non-crystalline 68.1SnO₂–23.8ZrO₂–8.1P₂O₅ (mol%); ML-r2SCAN+rVV10 (remark: a learned potential made the glass); formation energy E_f -2.25 eV/atom
VCrPd2Se7 (P-43m); ML-HSE06+D3; formation energy -0.46 eV/atom
HfSc₃Sb₅ (#65); ML-r2SCAN; formation energy -0.80 eV/atom
Ca₄As₂Se (#141); ML-HSE06; estimated bandgap energy 1.84 eV
Eu₂SnO₄ (#139), vacancy on the O sublattice; ML-r2SCAN with HSE06 band edges (remark: further charges may be stable); (+/0) charge transition level above the VBM 0.71 eV
Cr(110)/MgTiO₃(101̄4); ML-r2SCAN+rVV10 with HSE06 band edges; n-SBH 0.83 eV
Na₂SiH₆ (#136), (1 0 3) surface plane; ML-r2SCAN; surface energy σ 0.28 J m-2
Al0.25Ga0.75Sb/AlAs0.3125Sb0.6875 on InAs(110); ML-HSE06+SOC (remark: this method failed a lab check); band offset VBM(Al₀.₂₅Ga₀.₇₅Sb) − VBM(AlAs₀.₃₁₂₅Sb₀.₆₈₇₅) 0.50 eV
Ba₂CaIn₆Ru₃Rh₆ (#166); ML-r2SCAN; elastic shear modulus 35.3 GPa
hexagonal Ge₅Sb₂Te₈; ML-r2SCAN+rVV10; compression modulus 39.2 GPa
NdCrB₄ (#55), (1 1 0) surface plane; ML-r2SCAN; surface energy σ 2.53 J m-2
amorphous Si62Y20Ca18 oxynitride with 32% N; ML-r2SCAN+rVV10 (remark: a learned potential made the glass); Young's modulus of elasticity 109 GPa
amorphous Hf₀.₇Al₀.₃O₁.₈₅/GaN; ML-r2SCAN with hybrid band edges (remark: a learned potential made the glass; this method failed a lab check); electron tunneling barrier 2.11 eV
rhombohedral RbErS₂(101̄4)/tetragonal ZnSnAs₂(110) interface; ML-r2SCAN+rVV10 with HSE06 band edges (remark: 4f levels left out); band offset VBM(RbErS₂) − VBM(ZnSnAs₂) -1.29 eV
CsCo₄₃Ni₂ (#162); ML-r2SCAN; elastic shear modulus 53 GPa
Ge₀.₈₁₂₅Si₀.₁₈₇₅–Al₀.₈₇₅Ga₀.₁₂₅As₀.₈₁₂₅Sb₀.₁₈₇₅ heterointerface, pseudomorphic on Si(001); ML-HSE06+SOC (remark: this method failed a lab check); band offset VBM(Si₀.₁₈₇₅Ge₀.₈₁₂₅) − VBM(Al₀.₈₇₅Ga₀.₁₂₅As₀.₈₁₂₅Sb₀.₁₈₇₅) 0.58 eV